Estimated by a model fitted to DFT

formula, space group, case, method, remark, result
hexagonal La2O3, P-3m1, Ba on La's site next to W on La's site, ML-predicted HSE06 hybrid DFT, shallow levels aren't counted, (−/2−) double acceptor level above the valence band 4.62 eV
beta-silicon nitride, -, Beᵢ-Zr(Si) complex, ML-estimated HSE06 hybrid DFT, shallow levels aren't counted, (−/2−) double acceptor level above the valence band 4.93 eV
bixbyite In2O3, Ia-3, N on O's site next to interstitial Ni, surrogate HSE06 hybrid DFT, shallow levels aren't counted, (6+/5+) transition level above the valence band 0.4 eV
4H-silicon carbide, -, Kᵢ-Ti(Si) complex, estimated HSE06 hybrid DFT, shallow levels aren't counted, (+/0) donor level above the valence band 2.45 eV
anatase TiO2, I41/amd, In on Ti's site next to La on Ti's site, ML-estimated HSE06 hybrid DFT, shallow levels aren't counted, (2+/+) double donor level above the valence band 0.65 eV
monoclinic hafnium oxide, -, Kᵢ-S(O) complex, ML-estimated HSE06 hybrid DFT, shallow levels aren't counted, (5+/3+) transition level above the valence band 1.29 eV
quartz (silica), P3₂21, S(O)-K(Si) complex, ML-HSE06 hybrid DFT, shallow levels aren't counted, (+/−) transition level above the valence band 2.44 eV
monoclinic zirconia, P2₁/c, Crᵢ-F(O) complex, ML-estimated HSE06 hybrid DFT, shallow levels aren't counted, (2+/+) double donor level above the valence band 3.67 eV
AlN (aluminum nitride), -, V(Al)-Fe(Al) complex, estimated HSE06 hybrid DFT, shallow levels aren't counted, (3−/4−) transition level above the valence band 5.04 eV
rutile tin dioxide, P4₂/mnm, P(O)-Hf(Sn) complex, surrogate HSE06 hybrid DFT, shallow levels aren't counted, (0/−) acceptor level above the valence band 2.42 eV
β-Ga2O3, C2/m, C on O's site next to I on O's site, ML-estimated HSE06 hybrid DFT, shallow levels aren't counted, (+/−) transition level above the valence band 3.44 eV
cubic scandium oxide, Ia-3, V(Sc)-Zn(Sc) complex, surrogate HSE06 hybrid DFT, shallow levels aren't counted, (2−/4−) transition level above the valence band 2.15 eV
sapphire (alumina), -, Cuᵢ-C(O) complex, ML-HSE06 hybrid DFT, shallow levels aren't counted, (5+/4+) transition level above the valence band 1.23 eV
2H-molybdenum disulfide, P6₃/mmc, Zn(Mo)-Cu(Mo) complex, ML-HSE06 hybrid DFT, shallow levels aren't counted, (2−/3−) triple acceptor level above the valence band 1.14 eV
InGaZnO₄ (IGZO), P2/m, "Te(O)-Si(Ga) complex, an ordered alloy", ML-estimated HSE06 hybrid DFT, shallow levels aren't counted, (5+/3+) transition level above the valence band 0.07 eV
2H-tungsten disulfide, -, V(W)-Zn(W) complex, ML-predicted HSE06 hybrid DFT, shallow levels aren't counted, (0/−) acceptor level above the valence band 0.31 eV
alpha-quartz germanium dioxide, P3₁21, Sb(Ge)-Na(Ge) complex, estimated HSE06 hybrid DFT, shallow levels aren't counted, (2+/+) double donor level above the valence band 0.87 eV
Si (silicon), -, Crᵢ-N(Si) complex, ML-predicted HSE06 hybrid DFT, shallow levels aren't counted, (+/0) donor level above the valence band 0.23 eV
diamond (carbon), -, Sn(C)-Lu(C) complex, estimated HSE06 hybrid DFT, shallow levels aren't counted, (2+/+) double donor level above the valence band 0.27 eV
c-boron nitride, -, Mg(B)-Fe(B) complex, ML-HSE06 hybrid DFT, shallow levels aren't counted, (+/0) donor level above the valence band 0.79 eV
GaN (gallium nitride), -, Cu(Ga)-As(N) complex, estimated HSE06 hybrid DFT, shallow levels aren't counted, (0/−) acceptor level above the valence band 1.4 eV
zinc-blende GaAs, F-43m, Br on As's site next to Ni on Ga's site, estimated HSE06 hybrid DFT, shallow levels aren't counted, (+/−) transition level above the valence band 1.29 eV
hafnon (hafnium silicate), -, Hᵢ-Lu(Si) complex, surrogate HSE06 hybrid DFT, shallow levels aren't counted, (+/0) donor level above the valence band 0.74 eV
tetragonal strontium titanate, I4/mcm, Naᵢ-W(Ti) complex, ML-predicted HSE06 hybrid DFT, shallow levels aren't counted, (2+/+) double donor level above the valence band 3.21 eV